Estimated by a model fitted to DFT

According to ML-estimated HSE06, a complex of Cl in place of one O atom and substitutional Sb on the La sublattice in hexagonal La2O3 has a pair binding energy at total charge +1 of 0.63 eV.

According to ML-predicted HSE06, substitutional O on the Si site with Ag occupying one C site as its nearest neighbour in 4H-SiC has a binding energy at E_F = the valence band's top of 1.76 eV.

At the ML-predicted HSE06 level, the first-neighbour pair formed by a single Cu interstitial and the V_O defect in monoclinic HfO2 shows a binding energy with the Fermi level at the conduction band's bottom of 1.47 eV.

At the surrogate HSE06 level, an interstitial Ni atom next to the La-on-Ga substitution in wurtzite GaN shows a binding energy of the complex formed via La_Ga(0) + Ni_i(0) → La_Ga–Ni_i(0) of 0.24 eV.

At the ML-estimated HSE06 level, the Ga-on-O substitution as a nearest neighbour of interstitial F in HfZrO4 [Pc] (an ordered alloy) shows a binding energy of the complex formed via Ga_O(+1) + F_i(-1) → Ga_O–F_i(0) of 1.33 eV.

According to ML-HSE06, Re replacing an Al atom paired with Ti at an Al site in alpha-Al2O3 has an energy gain upon Re_Al(0) + Ti_Al(-1) → Re_Al–Ti_Al(-1) of 0.83 eV.

At the ML-estimated HSE06 level, a missing O atom beside a Ca atom occupying a Ga site in beta-Ga2O3 [C2/m] shows a pair binding energy for a Fermi level at the host's own trapped hole's level of 0.6 eV.

According to ML-estimated HSE06, a single Cl atom replacing O adjacent to the P-on-O substitution in monoclinic ZrO2 has a binding energy of the complex formed via Cl_O(+1) + P_O(+7) → Cl_O–P_O(+8) of -0.38 eV.

At the surrogate HSE06 level, a nearest-neighbor pair of a Be atom at an interstitial site and Mg substituting for Ga in zinc-blende GaP shows a binding energy (positive if they attract) (Mg_Ga(-1) + Be_i(0) → Mg_Ga–Be_i(-1)) of 0.2 eV.

At the estimated HSE06 level, the C_i-Cr_i pair in c-Si shows a binding energy (positive if they attract) (C_i(-1) + Cr_i(+1) → C_i–Cr_i(0)) of 2.08 eV.

According to ML-HSE06, the F_O-Li_i complex in α-quartz SiO2 has an equilibrium binding energy at the valence band's top of -1.11 eV.